Y$_8$Ge$_3$SeTe$_4$ [R$\bar{3}$m] by ML-HSE → predicted band gap 0.00 eV